Predictions of a model fitted to DFT for possibly hypothetical materials (not first-principles results).

a-Ge$_{11}$As$_{29}$S$_{60}$ was studied in ML-r2SCAN+rVV10 (remark: a learned potential made the glass), where its formation energy equals -0.1 eV/atom. Within ML-r2SCAN, Al$_{70}$Ni$_{6}$Si$_{14}$B$_{10}$ amorphous alloy (remark: a learned potential made the glass) is found to have a formation energy of 0.0 eV/atom. Within ML-r2SCAN+rVV10, amorphous 69.5In$_{2}$O$_{3}$·20.3TiO$_{2}$·10.2WO$_{3}$ (remark: a learned potential made the glass) is found to have a formation energy of -2.0 eV/atom. a-Ge$_{52}$As$_{10}$Se$_{38}$ was studied in ML-r2SCAN+rVV10 (remark: a learned potential made the glass), where its formation energy equals 0.0 eV/atom. a-Si$_{0.85}$Zr$_{0.15}$O$_{1.769}$N$_{0.154}$ was studied in ML-r2SCAN+rVV10 (remark: a learned potential made the glass), where its formation energy equals -2.9 eV/atom. Within ML-r2SCAN+rVV10, a-In$_{13}$Ga$_{9}$Sb$_{56}$S$_{22}$ (remark: a learned potential made the glass) is found to have a formation energy of -0.1 eV/atom. amorphous 91.3TeO$_{2}$·8.7B$_{2}$O$_{3}$ was studied in ML-r2SCAN+rVV10 (remark: a learned potential made the glass), where its formation energy equals -1.3 eV/atom. Within ML-r2SCAN+rVV10, amorphous Hf49La39Ta12 oxide (remark: a learned potential made the glass) is found to have a formation energy of -3.7 eV/atom. Within ML-r2SCAN+rVV10, Cu$_{59}$Al$_{41}$ amorphous alloy (mass density 2.563 g cm⁻³) (remark: a learned potential made the glass) is found to have a formation energy of 0.1 eV/atom. Within ML-r2SCAN+rVV10, amorphous Fe43Lu38Si19 oxynitride with 50% N (remark: a learned potential made the glass) is found to have a formation energy of -2.0 eV/atom. amorphous Si53B42P5 oxide was studied in ML-r2SCAN+rVV10 (remark: a learned potential made the glass), where its formation energy equals -2.8 eV/atom. amorphous As39Ge27S34 was studied in ML-r2SCAN+rVV10 (remark: a learned potential made the glass), where its formation energy equals -0.1 eV/atom. a-Si$_{0.45}$La$_{0.38}$Al$_{0.17}$O$_{1.05}$N$_{0.45}$ was studied in ML-r2SCAN+rVV10 (remark: a learned potential made the glass), where its formation energy equals -2.8 eV/atom. Within ML-r2SCAN+rVV10, a-Zr$_{0.55}$Nb$_{0.45}$O$_{1.38}$N$_{0.564}$ (remark: a learned potential made the glass) is found to have a formation energy of -2.7 eV/atom. Within ML-r2SCAN+rVV10, a-Si$_{67}$N$_{33}$ (mass density 2.604 g cm⁻³) (remark: a learned potential made the glass) is found to have a formation energy of -0.4 eV/atom. amorphous Al72Ge21La7 oxide was studied in ML-r2SCAN+rVV10 (remark: a learned potential made the glass), where its formation energy equals -2.9 eV/atom. Within ML-r2SCAN+rVV10, amorphous 57.5Al$_{2}$O$_{3}$·23.6HfO$_{2}$·18.9SiO$_{2}$ (remark: a learned potential made the glass) is found to have a formation energy of -3.3 eV/atom. a-Si$_{23}$N$_{77}$ (mass density 2.896 g cm⁻³) was studied in ML-r2SCAN+rVV10 (remark: a learned potential made the glass), where its formation energy equals -0.2 eV/atom. amorphous 75.5ZrO$_{2}$·18.1TiO$_{2}$·6.4Ga$_{2}$O$_{3}$ was studied in ML-r2SCAN+rVV10 (remark: a learned potential made the glass), where its formation energy equals -3.4 eV/atom. amorphous 70.4HfO$_{2}$·23.5La$_{2}$O$_{3}$·6.2ZrO$_{2}$ was studied in ML-r2SCAN+rVV10 (remark: a learned potential made the glass), where its formation energy equals -3.8 eV/atom. Within ML-r2SCAN+rVV10, amorphous Au53Ba47 oxynitride with 37% N (remark: a learned potential made the glass) is found to have a formation energy of -1.4 eV/atom. amorphous 38.9Al$_{2}$O$_{3}$·61.1SiO$_{2}$ was studied in ML-r2SCAN+rVV10 (remark: a learned potential made the glass), where its formation energy equals -3.1 eV/atom. Within ML-r2SCAN+rVV10, a-Y$_{0.81}$La$_{0.19}$O$_{0.879}$N$_{0.414}$ (remark: a learned potential made the glass) is found to have a formation energy of -3.0 eV/atom. a-In$_{8}$Se$_{92}$ was studied in ML-r2SCAN+rVV10 (remark: a learned potential made the glass), where its formation energy equals 0.0 eV/atom. amorphous C44H32N24 at 2.066 g/cm³ was studied in ML-r2SCAN+rVV10 (remark: a learned potential made the glass), where its formation energy equals -0.1 eV/atom. a-In$_{29}$Sn$_{23}$Te$_{8}$Se$_{40}$ was studied in ML-r2SCAN+rVV10 (remark: a learned potential made the glass), where its formation energy equals -0.4 eV/atom. amorphous 99WO$_{3}$·1Nb$_{2}$O$_{5}$ was studied in ML-r2SCAN+rVV10 (remark: a learned potential made the glass), where its formation energy equals -2.2 eV/atom. Within ML-r2SCAN+rVV10, a-Si$_{25}$N$_{34}$H$_{41}$ (mass density 2.353 g cm⁻³) (remark: a learned potential made the glass) is found to have a formation energy of -0.6 eV/atom. Within ML-r2SCAN+rVV10, amorphous 55SiO$_{2}$·45CaO (remark: a learned potential made the glass) is found to have a formation energy of -3.2 eV/atom. amorphous 52Na$_{2}$O·48Ga$_{2}$O$_{3}$ was studied in ML-r2SCAN+rVV10 (remark: a learned potential made the glass), where its formation energy equals -2.0 eV/atom. a-Ta$_{9}$Ga$_{7}$Te$_{56}$Se$_{28}$ was studied in ML-r2SCAN+rVV10 (remark: a learned potential made the glass), where its formation energy equals -0.2 eV/atom. amorphous 62.5ZnO·33.3SnO$_{2}$·4.2In$_{2}$O$_{3}$ was studied in ML-r2SCAN+rVV10 (remark: a learned potential made the glass), where its formation energy equals -1.7 eV/atom.